Machine-learning estimates, not calculations

{"compound": "CrSi2-type TaGe2(0001)/NaCl-type TbN(100)", "method": "surrogate r2SCAN+rVV10", "remark": "this method failed a lab check: work of separation", "work of separation W_sep [J/m2]": 2.05}
{"compound": "tetragonal FePt(001)/tetragonal Zr3Te(110)", "method": "surrogate r2SCAN+rVV10", "work of separation W_sep [J/m2]": 5.07}
{"compound": "loellingite FeAs2(101)/defect chalcopyrite ZnIn2Se4(100)", "method": "surrogate r2SCAN+rVV10", "work of separation W_sep [J/m2]": 0.77}
{"compound": "orthorhombic Nb2C(100)/CaCu5-type YCo5(10-10)", "method": "surrogate r2SCAN+rVV10", "work of separation W_sep [J/m2]": 4.72}
{"compound": "Fm-3m Ir(100) on P63/mmc K3Bi(10-10)", "method": "surrogate r2SCAN+rVV10", "remark": "this method failed a lab check: work of separation", "work of separation W_sep [J/m2]": 1.73}
{"compound": "face-centered cubic Pb(111)/trigonal Zr5Te6(10-10)", "method": "surrogate r2SCAN+rVV10", "work of separation W_sep [J/m2]": 0.82}
{"compound": "trigonal PtSe2(0001)/B1 HoS(100)", "method": "surrogate r2SCAN+rVV10", "work of separation W_sep [J/m2]": 1.15}
{"compound": "hexagonal Mg(0001)/Th3P4-type Th3Sb4(110)", "method": "surrogate r2SCAN+rVV10", "remark": "this method failed a lab check: work of separation", "work of separation W_sep [J/m2]": 1.15}
{"compound": "cubic Ba3SnO(110)/rhombohedral B6P(10-11)", "method": "surrogate r2SCAN+rVV10", "remark": "this method failed a lab check: work of separation", "work of separation W_sep [J/m2]": 1.53}
{"compound": "CsCl-type ErMg(110)/B1 ErAs(100)", "method": "surrogate r2SCAN+rVV10", "work of separation W_sep [J/m2]": 1.79}
{"compound": "cubic IrP3(100)/orthorhombic BiInO3(110)", "method": "surrogate r2SCAN+rVV10", "work of separation W_sep [J/m2]": 1.4}
{"compound": "NiAs-type RhTe(10-10)/orthorhombic LaGaO3(100)", "method": "surrogate r2SCAN+rVV10", "remark": "this method failed a lab check: work of separation", "work of separation W_sep [J/m2]": 0.43}
{"compound": "hexagonal Co(10-10)/cubic AgBr(111)", "method": "surrogate r2SCAN+rVV10", "remark": "this method failed a lab check: work of separation", "work of separation W_sep [J/m2]": 1.26}
{"compound": "Fm-3m Ca(110) on I-42d MgGeP2(001)", "method": "surrogate r2SCAN+rVV10", "remark": "this method failed a lab check: work of separation", "work of separation W_sep [J/m2]": 2.87}
{"compound": "t-ZrO2(101)/orthorhombic LiC(011)", "method": "surrogate r2SCAN+rVV10", "work of separation W_sep [J/m2]": 0.67}
{"compound": "P4/nmm TaMoN(001) on Pnnm CaCl2(100)", "method": "surrogate r2SCAN+rVV10", "remark": "this method failed a lab check: work of separation", "work of separation W_sep [J/m2]": 0.43}
{"compound": "pyrochlore Bi2Ru2O7(100)/MgCu2-type YNi2(100)", "method": "surrogate r2SCAN+rVV10", "work of separation W_sep [J/m2]": 5.18}
{"compound": "face-centered cubic Au(110)/hexagonal VB2(10-12)", "method": "surrogate r2SCAN+rVV10", "work of separation W_sep [J/m2]": 3.18}
{"compound": "Fm-3m VN(100) on P-3m1 La2O2Se(0001)", "method": "surrogate r2SCAN+rVV10", "remark": "this method failed a lab check: work of separation", "work of separation W_sep [J/m2]": 1.11}
{"compound": "AlB2-type YbSi2(11-21)/tetragonal Ti5Se4(100)", "method": "surrogate r2SCAN+rVV10", "work of separation W_sep [J/m2]": 1.26}
{"compound": "R-3c Al2O3(01-12) on Pnma Ca2Si(001)", "method": "surrogate r2SCAN+rVV10", "work of separation W_sep [J/m2]": 1.15}
{"compound": "rhombohedral Ni3S2(01-12)/fcc Cu(111)", "method": "surrogate r2SCAN+rVV10", "work of separation W_sep [J/m2]": 2.47}
{"compound": "orthorhombic SrZrO3(001)/cubic CdS(110)", "method": "surrogate r2SCAN+rVV10", "work of separation W_sep [J/m2]": 1.18}
{"compound": "orthorhombic SnS(100)/cubic BaF2(111)", "method": "surrogate r2SCAN+rVV10", "work of separation W_sep [J/m2]": 0.31}
{"compound": "TiSi2(001) [Cmcm]/rhombohedral CdCl2(0001)", "method": "surrogate r2SCAN+rVV10", "remark": "this method failed a lab check: work of separation", "work of separation W_sep [J/m2]": 0.28}
{"compound": "fcc Cu(110)/hexagonal MoC(11-20)", "method": "surrogate r2SCAN+rVV10", "work of separation W_sep [J/m2]": 3.31}
{"compound": "CuZn(110) on Nb2C(0001) (anti-CdI2 structure)", "method": "surrogate r2SCAN+rVV10", "remark": "this method has passed no lab check, and failed one on pairs that react", "work of separation W_sep [J/m2]": 3.95}
{"compound": "I4/mcm Ta5Si3(110) on Pnma NiGe(001)", "method": "surrogate r2SCAN+rVV10", "work of separation W_sep [J/m2]": 3.79}
{"compound": "Fm-3m Co(111) on P63mc Ru7B3(0001)", "method": "surrogate r2SCAN+rVV10", "work of separation W_sep [J/m2]": 4.68}
{"compound": "I4/mmm HfH2(101) on R-3m CaCN2(01-12)", "method": "surrogate r2SCAN+rVV10", "remark": "this method failed a lab check: work of separation", "work of separation W_sep [J/m2]": 0.79}
{"compound": "orthorhombic CaSnO3(001)/cubic InSb(110)", "method": "surrogate r2SCAN+rVV10", "work of separation W_sep [J/m2]": 0.76}
{"compound": "face-centered cubic Au(111)/cubic LaH2(111)", "method": "surrogate r2SCAN+rVV10", "work of separation W_sep [J/m2]": 2.33}